non-crystalline Mg30.9Al15.5La1.9O40.8N10.8 by ML-HSE06 (remark: a learned potential made the glass) → predicted energy gap including band tails 3.5 eV
non-crystalline gallium-germanium-arsenic-sulfur (20 at.% Ga, 13 at.% Ge, 36 at.% As and 31 at.% S) by ML-r2SCAN+D3 (remark: a learned potential made the glass) → predicted bandgap without tail states 1.6 eV
amorphous Ga30As11S59 by ML-HSE06 (remark: a learned potential made the glass) → predicted bandgap without tail states 2.8 eV
non-crystalline La22.3Mg15.2Te4.6O57.9 by ML-HSE06 (remark: a learned potential made the glass) → predicted energy gap including band tails 4.4 eV
amorphous Si39Ga61 by ML-HSE06 (remark: a learned potential made the glass) → predicted bandgap without tail states 2.0 eV
non-crystalline Si17.9Al15.1Ti2.9O64.2 by ML-HSE06 (remark: a learned potential made the glass) → predicted energy gap including band tails 4.5 eV
non-crystalline gallium-germanium-sulfur (10 at.% Ga, 35 at.% Ge and 55 at.% S) by ML-r2SCAN+D3 (remark: a learned potential made the glass) → predicted bandgap without tail states 1.9 eV
amorphous Si53Ta38Y9 oxynitride with 40% N by ML-r²SCAN (remark: a learned potential made the glass) → predicted energy gap including band tails 2.5 eV
non-crystalline Al13.9Si12.7Y10.9O62.5 by ML-HSE06 (remark: a learned potential made the glass) → predicted energy gap including band tails 5.6 eV
non-crystalline Si18.1Ta13.1O68.8 by ML-HSE06 (remark: a learned potential made the glass) → predicted energy gap including band tails 5.2 eV
non-crystalline Si23.3Ta9.5O61.2N6.1 by ML-HSE06 (remark: a learned potential made the glass) → predicted energy gap including band tails 4.1 eV
amorphous Si6Se94 by ML-HSE06 (remark: a learned potential made the glass) → predicted bandgap without tail states 2.3 eV
non-crystalline Mg27.6Al13.8Y6.2O41.9N10.5 by ML-HSE06 (remark: a learned potential made the glass) → predicted energy gap including band tails 3.5 eV
non-crystalline germanium-silicon-tellurium (14 at.% Ge, 15 at.% Si and 71 at.% Te) by ML-HSE06 (remark: a learned potential made the glass) → predicted bandgap without tail states 1.4 eV
non-crystalline arsenic-antimony-selenium-sulfur (28 at.% As, 13 at.% Sb, 54 at.% Se and 5 at.% S) by ML-HSE06 (remark: a learned potential made the glass) → predicted bandgap without tail states 2.1 eV
non-crystalline germanium-silicon-arsenic-tellurium-selenium (21 at.% Ge, 14 at.% Si, 14 at.% As, 36 at.% Te and 15 at.% Se) by ML-r2SCAN+D3 (remark: a learned potential made the glass) → predicted bandgap without tail states 1.2 eV
non-crystalline germanium-antimony-tellurium-selenium (13 at.% Ge, 12 at.% Sb, 7 at.% Te and 68 at.% Se) by ML-HSE06 (remark: a learned potential made the glass) → predicted bandgap without tail states 2.0 eV
non-crystalline germanium-silicon-sulfur (23 at.% Ge, 48 at.% Si and 29 at.% S) by ML-HSE06 (remark: a learned potential made the glass) → predicted bandgap without tail states 2.0 eV
amorphous Al51La45Si4 oxide by ML-HSE06 (remark: a learned potential made the glass) → predicted energy gap including band tails 5.2 eV
non-crystalline germanium-antimony-tellurium-selenium (7 at.% Ge, 11 at.% Sb, 61 at.% Te and 21 at.% Se) by ML-HSE06 (remark: a learned potential made the glass) → predicted bandgap without tail states 1.3 eV
non-crystalline Sb3Te7 by ML-HSE06 (remark: a learned potential made the glass) → predicted bandgap without tail states 1.1 eV
amorphous Sb62Mg30Ta8 oxynitride with 14% N by ML-r²SCAN (remark: a learned potential made the glass) → predicted energy gap including band tails 2.5 eV
amorphous Ge29As17Si7Se47 by ML-HSE06 (remark: a learned potential made the glass) → predicted bandgap without tail states 1.9 eV
non-crystalline Si20.2La9.7Mg7.5O62.5 by ML-r²SCAN (remark: a learned potential made the glass) → predicted energy gap including band tails 4.5 eV